{"compound": "Zn2SiS4", "space_group": "P21/c", "system": "(10-1) surface, from the bulk band edges", "method": "ML-hybrid DFT (HSE06)", "VBM depth below vacuum [eV]": 7.2}
{"compound": "ordered Cs0.75K0.25RhPb", "space_group": "Pnma, no. 62", "system": "(210) slab", "method": "ML-r2SCAN+rVV10", "electron work function [eV]": 2.7}
{"compound": "ScRh3/AlN(10-10) metal-semiconductor junction", "method": "ML-r2SCAN with HSE06 band edges", "remark": "this method failed a lab check", "electron injection barrier [eV]": 2.8}
{"compound": "ZrSiS/GaSe monolayer", "method": "ML-r2SCAN+rVV10", "unrelaxed separation energy per unit area [J/m²]": 0.3}
{"compound": "Ca2Pt4InSn3", "space_group": "P-4m2, no. 115", "method": "ML-DFT (r2SCAN)", "free-carrier plasma frequency [eV]": 4.7}
{"compound": "NiLa2B10O19", "space_group": "C2, no. 5", "system": "interstitial Ni diffusion, ion charge: 2, path: the easiest", "method": "ML-r2SCAN on a learned potential's paths", "migration barrier Em [eV]": 1.6}
{"compound": "Li2Sr2CeSe5", "space_group": "C2/m, no. 12", "method": "ML-r2SCAN+rVV10", "me* [m_e]": 34}
{"compound": "Ir2PtB2", "space_group": "I4/mmm", "system": "(103) surface", "method": "ML-r2SCAN+rVV10", "electron work function [eV]": 5.3}
{"compound": "Mg3WO6", "space_group": "R-3", "system": "Li on Mg's site", "method": "ML-r2SCAN with HSE06 band edges", "remark": "further charges may be stable", "(−1/0) defect level above the top of the valence band [eV]": 1.4}
{"compound": "Pd(111) on top of MoSi-terminated Mo5Si3(110)", "method": "ML-r2SCAN+rVV10", "remark": "this method failed a lab check", "work of separation (WoS) [J/m²]": 4.6}
{"compound": "SnPPdPt", "space_group": "P1, no. 1", "method": "ML-DFT (r2SCAN)", "free-carrier plasma frequency [eV]": 3.5}
{"compound": "YBi2", "space_group": "C2/m", "method": "ML-PBEsol with spin–orbit coupling", "electrical resistivity at 300 K [μΩ cm]": 51}
{"compound": "Ca2Sc3TaWO12", "space_group": "P-1, no. 2", "method": "ML-DFT (r2SCAN)", "me* [m_e]": 4}
{"compound": "BNi4O8", "space_group": "R-3m, no. 166", "method": "ML-DFT (r2SCAN)", "predicted E_gap [eV]": 0.0}
{"compound": "K2HPO4·2H2O", "space_group": "P21/c, no. 14", "method": "ML-DFT (r2SCAN)", "me* [m_e]": 0.5}
{"compound": "junction between KNbO3 and SrZr0.5Hf0.5O3, coherently strained to (001)-oriented Sr0.5Ca0.5HfO3", "method": "an ML model of a dielectric-dependent hybrid with spin–orbit coupling", "remark": "this method failed a lab check", "conduction band offset of SrZr0.5Hf0.5O3 with respect to KNbO3 [eV]": 2.8}